Estimates from a network trained on simulations for possibly hypothetical materials (not first-principles results):

monoclinic As14Nd2O7Se3Te14 (space group P2_1/c, monoclinic), antisite Te on the O sublattice (Te(O)), in the growth that favours it most; ML-r²SCAN+rVV10 with HSE06 band edges (remark: further charges may be stable); formation energy with Fermi level in mid gap: 1.84 eV
NiAlS2 (space group I-42d), Ni on Al's site, in the growth that favours it most; ML-r²SCAN with HSE06 band edges (remark: further charges may be stable); formation energy with Fermi level in mid gap: 0.28 eV
rhombohedral lithium tantalate (space group R3c, rhombohedral), Ta self-interstitial (Ta(i)), in the growth that favours it most; ML-r²SCAN with HSE06 band edges (remark: further charges may be stable); formation energy with Fermi level in mid gap: -2.72 eV
tetragonal ordered Ge0.5Si0.5Se2 (space group I-4, tetragonal), Ge monovacancy (V(Ge)), in the growth that favours it most; ML-r²SCAN with HSE06 band edges (remark: further charges may be stable); formation energy with Fermi level in mid gap: 1.76 eV
AgHg2InS4 (space group Pcca), S vacancy, in the growth that favours it most; ML-r²SCAN with HSE06 band edges (remark: further charges may be stable); formation energy with Fermi level in mid gap: 0.91 eV
tetragonal copper gallium sulfide (space group I-42d, tetragonal), Yb replacing Cu (Yb(Cu)), in the growth that favours it most; ML-r²SCAN with HSE06 band edges (remark: further charges may be stable); formation energy with Fermi level in mid gap: 1.79 eV
orthorhombic CdMg2S2Se (space group Cmc2_1, orthorhombic), Al replacing Se (Al(Se)); an ML model of the study of a defect (r²SCAN+rVV10, against HSE06's band edges) (remark: further charges may be stable); defect's formation energy in mid-gap, under the growth that favours it: 3.68 eV
rhombohedral CdHgSSe (space group R3m, rhombohedral), vanadium replacing Cd, in the growth that favours it most; ML-r²SCAN+rVV10 with HSE06 band edges (remark: further charges may be stable); formation energy with Fermi level in mid gap: 0.88 eV
monoclinic Bi2O6PdZr (space group C2, monoclinic), Ag replacing Bi (Ag(Bi)), in the growth that favours it most; ML-r²SCAN with HSE06 band edges (remark: further charges may be stable); formation energy with Fermi level in mid gap: 0.30 eV
cubic calcium indate (space group Fd-3m, cubic), N replacing O (N(O)), in the growth that favours it most; ML-r²SCAN with HSE06 band edges (remark: further charges may be stable); formation energy with Fermi level in mid gap: 3.18 eV
tetragonal Cs5Te3 (space group I4/m, tetragonal), Ba replacing Cs (Ba(Cs)), in the growth that favours it most; ML-r²SCAN with HSE06 band edges (remark: further charges may be stable); formation energy with Fermi level in mid gap: -0.02 eV
monoclinic Hg2MgTe3 (space group Cc, monoclinic), Cu interstitial defect (Cu(i)); an ML model of the study of a defect (r²SCAN+rVV10, against HSE06's band edges) (remark: further charges may be stable); defect's formation energy in mid-gap, under the growth that favours it: 0.58 eV
tetragonal mercury thiogallate (space group I-4, tetragonal), S self-interstitial (S(i)), in the growth that favours it most; ML-r²SCAN+rVV10 with HSE06 band edges (remark: further charges may be stable); formation energy with Fermi level in mid gap: 1.66 eV
Li2V4O11 (space group R-3c), interstitial Li, in the growth that favours it most; ML-r²SCAN with HSE06 band edges (remark: further charges may be stable); formation energy with Fermi level in mid gap: -0.40 eV
Cd2Zn2TeSe3 (space group C2), In on Zn's site; an ML model of the study of a defect (r²SCAN+rVV10, against HSE06's band edges, with one trapped carrier's self-interaction removed) (remark: further charges may be stable); defect's formation energy in mid-gap, under the growth that favours it: -0.15 eV
monoclinic gallium niobate (space group C2/m, monoclinic), Li replacing Ga (Li(Ga)), in the growth that favours it most; ML-r²SCAN with HSE06 band edges (remark: further charges may be stable); formation energy with Fermi level in mid gap: 1.93 eV
orthorhombic Ca2GeO6Si (space group Pbcm, orthorhombic), Mg replacing Ca (Mg(Ca)), in the growth that favours it most; ML-r²SCAN with HSE06 band edges (remark: further charges may be stable); formation energy with Fermi level in mid gap: 0.69 eV
monoclinic AgGeP3Si (space group Cm, monoclinic), antisite P on the Ge sublattice (P(Ge)), in the growth that favours it most; ML-r²SCAN with HSE06 band edges (remark: further charges may be stable); formation energy with Fermi level in mid gap: 1.10 eV
Cu2ZnSnTe2S2 (space group C2), Te vacancy, in the growth that favours it most; ML-r²SCAN with HSE06 band edges (remark: further charges may be stable); formation energy with Fermi level in mid gap: 1.27 eV
monoclinic PSrTe3 (space group P2_1/c, monoclinic), S replacing P (S(P)), in the growth that favours it most; ML-r²SCAN+rVV10 with HSE06 band edges (remark: further charges may be stable); formation energy with Fermi level in mid gap: 1.92 eV
rhombohedral yttrium oxyfluoride (space group R-3m, rhombohedral), Fe replacing Y (Fe(Y)), in the growth that favours it most; ML-r²SCAN with HSE06 band edges (remark: further charges may be stable); formation energy with Fermi level in mid gap: 1.53 eV
cubic BrORb3 (space group Pm-3m, cubic), Br monovacancy (V(Br)), in the growth that favours it most; ML-r²SCAN+rVV10 with HSE06 band edges (remark: further charges may be stable); formation energy with Fermi level in mid gap: 0.36 eV
SiP2O7 (space group P63/m), interstitial H, in the growth that favours it most; ML-r²SCAN with HSE06 band edges (remark: further charges may be stable); formation energy with Fermi level in mid gap: 1.98 eV
CaSeO4 (space group Cmce), Se vacancy, in the growth that favours it most; ML-r²SCAN with HSE06 band edges (remark: further charges may be stable); formation energy with Fermi level in mid gap: 5.58 eV
trigonal Ca8O16Si3Zr (space group P-3m1, trigonal), Si self-interstitial (Si(i)), in the growth that favours it most; ML-r²SCAN with HSE06 band edges (remark: further charges may be stable); formation energy with Fermi level in mid gap: 3.02 eV
rhombohedral Li2O11Ta4 (space group R-3c, rhombohedral), Ta self-interstitial (Ta(i)), in the growth that favours it most; ML-r²SCAN with HSE06 band edges (remark: further charges may be stable); formation energy with Fermi level in mid gap: -2.72 eV
monoclinic FLi2O3P (space group C2/c, monoclinic), O monovacancy (V(O)), in the growth that favours it most; ML-r²SCAN with HSE06 band edges (remark: further charges may be stable); formation energy with Fermi level in mid gap: 1.22 eV
hexagonal scandium oxysulfide (space group P6_3/mmc, hexagonal), F replacing S (F(S)), in the growth that favours it most; ML-r²SCAN with HSE06 band edges (remark: further charges may be stable); formation energy with Fermi level in mid gap: 0.02 eV
monoclinic AsCa2Fe2S4Y (space group Cm, monoclinic), La replacing Ca (La(Ca)), in the growth that favours it most; ML-r²SCAN+rVV10 with HSE06 band edges (remark: further charges may be stable); formation energy with Fermi level in mid gap: 0.24 eV
ZnInGaO4 (space group R3m), Si on Ga's site, in the growth that favours it most; ML-r²SCAN with HSE06 band edges (remark: further charges may be stable); formation energy with Fermi level in mid gap: -0.63 eV
tetragonal copper magnesium tin selenide (space group I-4, tetragonal), antisite Mg on the Sn sublattice (Mg(Sn)), in the growth that favours it most; ML-r²SCAN with HSE06 band edges (remark: further charges may be stable); formation energy with Fermi level in mid gap: 1.45 eV
monoclinic C8H6N2O (space group P2_1/c, monoclinic), H monovacancy (V(H)), in the growth that favours it most; ML-r²SCAN with HSE06 band edges (remark: further charges may be stable); formation energy with Fermi level in mid gap: 1.77 eV